# Properties predicted by machine learning for real and hypothetical materials (not first-principles results)

Task: estimate the ML-DFT (r2SCAN) result for AgTaWO6 (space group R3).
Answer: ΔE to next CB 0.2 eV

Q: What does ML-r2SCAN+rVV10 shifted to the HSE06 gap give for NaSrBiBr6 (space group P-31c)?
A: The n_∞ is 2.0.

Task: estimate the ML-hybrid DFT (HSE06) result for AgGdMgTiO4F2 (space group I41/acd).
Answer: energy change from FM to the most stable non-FM ordering -1 meV per magnetic atom

Task: estimate the ML-r2SCAN + spin-orbit coupling result for PdSiI2 (space group P-1).
Answer: linear spin-splitting coefficient of the conduction band 0.000 eV Å

Q: What does ML-DFT (r2SCAN) give for CoZn13 (space group R3)?
A: The imaginary part of the interband dielectric function at 5 eV is 3.8.

Q: What does ML-DFT (r2SCAN) give for K2ZrTePb3F16 (space group P31c)?
A: The ΔE to next CB is 0.2 eV.

Q: What does ML-r2SCAN shifted to the HSE06 gap + spin-orbit coupling give for RaTi2O5 (space group Pnma)?
A: The refractive index along the c axis at 589 nm is 2.1.

Q: What does ML-DFT (r2SCAN) give for La6Sc3Sn4As3S10 (space group R-3m)?
A: The cohesive energy (E_coh) is 5.2 eV/atom.

Task: estimate the ML-DFT (r2SCAN) result for AcCrS3 (space group Pnma) (temp. 300 K).
Answer: median velocity of the phonons responsible for heat conduction 2.4 km s⁻¹

Task: estimate the ML-r2SCAN + spin-orbit coupling result for Ca4Be3ZnN4F4 (space group Cc).
Answer: valence-band spin splitting 0.0 meV

Q: What does ML-DFT (r2SCAN) give for a neutral vacant Rb site in RbCdBe3F9 (space group P-6c2) (Rb-rich chemical potentials)?
A: The net magnetic moment change Δμ is 1.0 μ_B.

Q: What does ML-DFT (r2SCAN) give for V6PbS (space group Pm-3)?
A: The magnetic moment per atom is 0.00 Bohr magnetons per atom.